Formula  Theory  Remark  WF_eff [eV]
crystalline Nb3ZnC4/a-Al2O3, with 2 O/nm² at the interface  ML-DFT-r2SCAN  a learned potential made the glass; this method failed a lab check  3.88
crystalline Re3WC4 on amorphous ZrO2  ML-DFT-r2SCAN  a learned potential made the glass; this method failed a lab check  4.27
crystalline MoTaN2/a-Al2O3  ML-DFT-r2SCAN  a learned potential made the glass; this method failed a lab check  4.86
crystalline TaAlN2/a-Al2O3  ML-DFT-r2SCAN  a learned potential made the glass; this method failed a lab check  4.03
PdZr/a-ZrO2, with 2 O/nm² at the interface  ML-DFT-r2SCAN  a learned potential made the glass; this method failed a lab check  3.67
Cd3Fe/a-ZrO2  ML-DFT-r2SCAN  a learned potential made the glass; this method failed a lab check  3.89
Ba3Ir/a-Al2O3, with 2 O/nm² at the interface  ML-DFT-r2SCAN  a learned potential made the glass; this method failed a lab check  3.09
Hf3Ni/a-ZrO2, with 7 O/nm² at the interface  ML-DFT-r2SCAN  a learned potential made the glass; this method failed a lab check  3.55